Estimates for ideal, clean interfaces

Compound, Method, Remark, Work of separation [J/m²]
Pm-3m SmRh(100) on Pm-3n Nb3Sn(100), surrogate r²SCAN+rVV10, -, 4.29
rhombohedral MoS2(0001) covered by ZrB2(0001), surrogate r²SCAN+rVV10, this method failed a lab check: work of separation, 2.91
ZnIn2Se4(100) covered by CuScO2(11-20), surrogate r²SCAN+rVV10, -, 0.61
BeO2H2(001) covered by PtCoO2(11-20), surrogate r²SCAN+rVV10, this method failed a lab check: work of separation, 0.74
CdSnP2(110) covered by Ta(110), surrogate r²SCAN+rVV10, this method failed a lab check: work of separation, 3.11
Ag5SbS4(110) covered by Au(110), surrogate r²SCAN+rVV10, this method failed a lab check: work of separation, 1.18
P63/mmc NbSe2(0001) on P63/mcm Ti5Si3(10-10), surrogate r²SCAN+rVV10, -, 2.82
Ir3Si(110) covered by Pt2Si(100), surrogate r²SCAN+rVV10, -, 4.17
SrGa4(103) covered by Nb5Se4(110), surrogate r²SCAN+rVV10, -, 1.04
Lu2Sn2O7(110) covered by V(110), surrogate r²SCAN+rVV10, this method failed a lab check: work of separation, 2.6
BaSnO3(100) covered by Be(0001), surrogate r²SCAN+rVV10, this method failed a lab check: work of separation, 1.95
Pm-3m MgPd(111) on R-3m MgAl2Se4(0001), surrogate r²SCAN+rVV10, this method failed a lab check: work of separation, 0.7
Pm-3m BaMoO3(100) on Fm-3m Rh(111), surrogate r²SCAN+rVV10, -, 2.62
NiS(11-20) covered by CuTe(001), surrogate r²SCAN+rVV10, -, 0.41
Co2FeAl(110) covered by Cu3Sn(100), surrogate r²SCAN+rVV10, -, 3.31
SrZnF4(001) covered by ZrIr3(100), surrogate r²SCAN+rVV10, this method failed a lab check: work of separation, 1.84